These calculated values have been blurred a little, so none is exact

Q: What does approximate HSE06 give for a lanthanum–strontium defect pair (LaZr–SrZr) in monoclinic ZrO2 (space group P21/c, No. 14) (remark: the host may rearrange around La_Zr–Sr_Zr(0); the host may rearrange around Sr_Zr(0))?
A: The pair binding energy (neutral pair from neutral constituents, positive means attraction) is 0.81 eV.

Q: What does approximate HSE06 give for Sc on Hf's site next to interstitial H in HfO2 (space group Pca21)?
A: The (0/2-) level relative to the valence band maximum is 4.59 eV.

Task: estimate the approximate HSE06 result for a gallium–magnesium defect pair (GaHf–MgHf) in monoclinic ordered Hf0.5Zr0.5O2 (space group Pc, No. 7) (ordered alloy phase) (remark: the host may rearrange around Ga_Hf–Mg_Hf(+1); the host may rearrange around Mg_Hf(+1); a lower state of Mg_Hf(+1) may be missing).
Answer: pair binding energy (Ga_Hf⁰ + Mg_Hf⁺ -> (Ga_Hf-Mg_Hf)⁺, positive means attraction) 1.03 eV

Q: What does approximate HSE06 give for O on P's site next to a vacancy of P in zinc-blende GaP (space group F-43m) (remark: the host may rearrange around O_P–v_P(0); O_P–v_P can rearrange into a lower defect; v_P can rearrange into a lower defect)?
A: The pair binding energy (O_P⁺ + V_P⁻ -> (O_P-V_P)⁰, positive means attraction) is 0.77 eV.

Q: What does approximate HSE06 give for Sn on Ga's site next to interstitial F in wurtzite GaN (space group P63mc) (remark: F_i can rearrange into a lower defect)?
A: The pair binding energy (Sn_Ga⁺ + F_i⁻ -> (Sn_Ga-F_i)⁰, positive means attraction) is 0.89 eV.

Task: estimate the approximate HSE06 result for Ga on Al's site next to N on O's site in alpha-Al2O3 (space group R-3c).
Answer: (2+/+) level relative to the valence band maximum 1.02 eV

Task: estimate the approximate HSE06 result for O on C's site next to interstitial H in 3C-SiC (space group F-43m).
Answer: pair binding energy (n-type limit, EF = Ec, positive means attraction) 1.71 eV

Task: estimate the approximate HSE06 result for a magnesium–silicon defect pair (MgAl–SiAl) in rhombohedral LaAlO3.
Answer: pair binding energy (Mg_Al⁰ + Si_Al⁺ -> (Mg_Al-Si_Al)⁺, positive means attraction) 0.33 eV